Machine-learning estimates, not calculations

## zinc-blende AlAs, V_As-mediated S_As diffusion, q = -1
estimated HSE06 results
migration barrier: 2.61 eV

## alpha-quartz O₂Si, zirconium at the silicon position paired with lutetium at the silicon position (Zr_Si–Lu_Si)
surrogate HSE06 results
E_bind (isolated defects minus complex) for Lu_Si′ + Zr_Si× -> (Lu_Si–Zr_Si)′: -0.15 eV

## diamond cubic Si (space group Fd-3m), interstitial nitrogen paired with interstitial copper (Nᵢ–Cuᵢ)
ML-HSE06 results
E_bind (isolated defects minus complex) for Cuᵢ• + Nᵢ• -> (Cuᵢ–Nᵢ)••: 0.27 eV

## zinc-blende TeZn, antimony diffusing interstitially, q = +3
ML-estimated HSE06 results
migration barrier: 1.24 eV

## cubic diamond (C), interstitial copper paired with beryllium at a substitutional site (Cuᵢ–Be_C)
ML-estimated HSE06 results
E_bind (isolated defects minus complex) for Be_C× + Cuᵢ• -> (Be_C–Cuᵢ)•: 2.66 eV

## corundum Al₂O₃, antimony diffusing interstitially, q = +1
ML-estimated HSE06 results
migration barrier: 1.99 eV

## monoclinic O₂Zr, tungsten at the zirconium position paired with germanium at the zirconium position (W_Zr–Ge_Zr)
surrogate HSE06 results
E_bind (isolated defects minus complex) for Ge_Zr• + W_Zr•• -> (Ge_Zr–W_Zr)•••: 0.04 eV

## 4H-CSi, interstitial fluorine paired with aluminum at the carbon position (Fᵢ–Al_C)
ML-predicted HSE06 results
E_bind (isolated defects minus complex) for Al_C• + Fᵢ′ -> (Al_C–Fᵢ)×: 1.82 eV

## zinc-blende Si₀.₅Ge₀.₅ (space group F-43m), beryllium at the germanium position paired with gold at the silicon position (Be_Ge–Au_Si), an ordered alloy
ML-HSE06 results
E_bind (isolated defects minus complex) for Au_Si′ + Be_Ge′′ -> (Au_Si–Be_Ge)′′′: -0.34 eV

## alpha-quartz GeO₂ (space group P3₁21), zinc at the germanium position paired with niobium at the germanium position (Zn_Ge–Nb_Ge)
surrogate HSE06 results
E_bind (isolated defects minus complex) for Nb_Ge• + Zn_Ge• -> (Nb_Ge–Zn_Ge)••: 0.02 eV

## zinc-blende CdTe (space group F-43m), tellurium-site vacancy paired with hafnium at the cadmium position (V_Te–Hf_Cd)
ML-HSE06 results
E_bind (isolated defects minus complex) for neutral pair from neutral constituents: 0.56 eV

## rutile O₂Ti (space group P4₂/mnm), interstitial hydrogen paired with tellurium at the oxygen position (Hᵢ–Te_O)
surrogate HSE06 results
remark: shallow levels aren't counted
trap level Et − Ev (+7/+5): 0.78 eV

## ordered Hf₀.₅Zr₀.₅O₂ (space group Pc), tellurium at the oxygen position paired with carbon at the hafnium position (Te_O–C_Hf), an ordered alloy
estimated HSE06 results
E_bind (isolated defects minus complex) for neutral pair from neutral constituents: 2.72 eV

## zinc-blende AsGa, germanium diffusing interstitially, q = +1
ML-predicted r2SCAN results
migration barrier: 0.85 eV

## zinc-blende SZn (space group F-43m), interstitial carbon paired with sodium at the zinc position (Cᵢ–Na_Zn)
ML-estimated HSE06 results
E_bind (isolated defects minus complex) for Na_Zn′ + Cᵢ• -> (Na_Zn–Cᵢ)×: 0.97 eV

## monoclinic HfO2 (space group P21/c), Ag on Hf's site next to Re on Hf's site
surrogate HSE06 results
E_bind (isolated defects minus complex) for neutral pair from neutral constituents: 5.65 eV